{"compound": "LuBaHO2", "space_group": "No. 20", "system": "Ba interstitial (Ba(i))", "method": "ML-r2SCAN with HSE06 band edges", "remark": "further charges may be stable", "(0/+1) donor level above the valence band [eV]": 4.0}
{"compound": "a-SiO2/(V,Tl)Ox/a-HfO2 (V:Tl = 75:25 in the interlayer)", "method": "ML-r2SCAN", "remark": "a learned potential made the glass; this method failed a lab check; the HfO2 is largely crystalline", "ΔVth [V]": -0.51}
{"compound": "MnSb3S2I4Cl3", "space_group": "No. 85", "system": "300 K", "method": "ML-r2SCAN+rVV10", "κ_lat without phonon-isotope scattering [W m-1 K-1]": 0.6}
{"compound": "ZnO5S", "space_group": "No. 85", "system": "300 K", "method": "ML-r2SCAN+U+rVV10", "κ_lat without phonon-isotope scattering [W m-1 K-1]": 1.8}
{"compound": "Cd0.375Zn0.625Te–Hg0.4375Cd0.5625S0.5625Se0.4375 heterointerface on Zn0.75Cd0.25Te(001)", "method": "ML-HSE06 + spin-orbit coupling", "remark": "this method failed a lab check", "valence band step from Hg0.4375Cd0.5625S0.5625Se0.4375 to Zn0.625Cd0.375Te [eV]": 0.6}
{"compound": "Rb4Cs8Te3Se2S", "space_group": "No. 2", "method": "ML-r2SCAN and r2SCAN+rVV10", "low-frequency dielectric constant": 8}
{"compound": "InPO4 (indium phosphate)", "space_group": "No. 63", "system": "(011) face", "method": "ML-r2SCAN+rVV10", "E_surf [J m-2]": 1.0}
{"compound": "La6PtAg5", "space_group": "Cmmm", "system": "(010) surface", "method": "ML-r2SCAN+rVV10", "work function φ [eV]": 2.9}
{"compound": "Ge(110) covered by W2B", "method": "ML-r2SCAN with HSE06 band edges", "remark": "this method failed a lab check", "electron barrier height [eV]": 0.5}
{"compound": "GaN–a-Er0.6B0.4O1.5 interface", "method": "ML-r2SCAN with hybrid band edges", "remark": "a learned potential made the glass; this method failed a lab check; 4f levels left out", "conduction band offset (CBO, Er0.6B0.4O1.5 minus GaN) [eV]": 2.5}
{"compound": "Mg-ended KMgF3(001)/Co(0001) interface", "method": "ML-r2SCAN+rVV10", "remark": "this method failed a lab check", "interfacial cleavage energy [J m-2]": 0.5}
{"compound": "Ga3SbSe3", "space_group": "No. 160", "method": "ML-r2SCAN+rVV10", "remark": "without LO-TO splitting", "highest-frequency Γ mode without LO–TO splitting [cm-1]": 261}
{"compound": "1L MoSSe (Se side down) on a Ga(010) electrode", "method": "ML-r2SCAN+rVV10", "work per unit area to rigidly separate the interface [J m-2]": 0.4}
{"compound": "SnTiHfC", "space_group": "No. 186", "method": "ML-PBEsol", "modulus of rigidity (G) [GPa]": 95}
{"compound": "Ti-ended Ti2SnC(0001)/Au(111) interface", "method": "ML-r2SCAN+rVV10", "remark": "this method failed a lab check", "interfacial cleavage energy [J m-2]": 4.3}
{"compound": "Zn9Cu2Ba", "space_group": "No. 141", "system": "(116) face", "method": "ML-r2SCAN", "fluorine adsorption energy calculated with the r²SCAN functional [eV]": -1.9}